Learned estimates of DFT results for materials that may not exist (not simulated directly).

When non-crystalline Ge0.51Sb0.17Te0.08Se0.24 is calculated with ML-r2SCAN+rVV10 (remark: a learned potential made the glass), the density (d) is 5.27 g cm⁻³.
We ran ML-r2SCAN on a-La0.78Cu0.22 (remark: a learned potential made the glass) and found that its density (d) is 6.41 g cm⁻³.
We ran ML-r2SCAN+rVV10 on non-crystalline In0.68La0.32O1.5 (remark: a learned potential made the glass) and found that its density (d) is 6.60 g cm⁻³.
We ran ML-r2SCAN+rVV10 on amorphous Ga69Zn17K9Y5 oxide (remark: a learned potential made the glass) and found that its density (d) is 4.97 g cm⁻³.
When non-crystalline Ag0.18Ge0.45Te0.37 is calculated with ML-r2SCAN+rVV10 (remark: a learned potential made the glass), the density (d) is 6.15 g cm⁻³.
When non-crystalline Ge0.07Sb0.19Te0.43Se0.31 is calculated with ML-r2SCAN+rVV10 (remark: a learned potential made the glass), the density (d) is 5.35 g cm⁻³.
We ran ML-r2SCAN+rVV10 on amorphous Zr47Sc36Hf17 oxynitride with 50% N (remark: a learned potential made the glass) and found that its density (d) is 5.81 g cm⁻³.
We ran ML-r2SCAN+rVV10 on non-crystalline As0.28Te0.62S0.1 (remark: a learned potential made the glass) and found that its density (d) is 5.23 g cm⁻³.
We ran ML-r2SCAN on amorphous Fe54B12Al22Mg12 (remark: a learned potential made the glass) and found that its density (d) is 5.26 g cm⁻³.
When a-Ni0.61Nb0.23Mo0.16 is calculated with ML-r2SCAN (remark: a learned potential made the glass), the density (d) is 9.21 g cm⁻³.
When non-crystalline 49.3Ga₂O₃·29.9SiO₂·20.9WO₃ is calculated with ML-r2SCAN+rVV10 (remark: a learned potential made the glass), the density (d) is 4.62 g cm⁻³.
We ran ML-r2SCAN on a-Fe0.71Ta0.22P0.07 (remark: a learned potential made the glass) and found that its density (d) is 10.36 g cm⁻³.
We ran ML-r2SCAN+rVV10 on non-crystalline Ge0.05Sb0.55Te0.4 (remark: a learned potential made the glass) and found that its density (d) is 5.97 g cm⁻³.
When a-Co0.79Mg0.12Si0.09 is calculated with ML-r2SCAN (remark: a learned potential made the glass), the density (d) is 7.31 g cm⁻³.
When non-crystalline Ge0.51P0.33Te0.16 is calculated with ML-r2SCAN+rVV10 (remark: a learned potential made the glass), the density (d) is 4.69 g cm⁻³.
We ran ML-r2SCAN+rVV10 on non-crystalline zirconium hafnium oxynitride (Hf/(Zr+Hf) = 0.48, N/(N+O) = 0.05) (remark: a learned potential made the glass) and found that its density (d) is 7.46 g cm⁻³.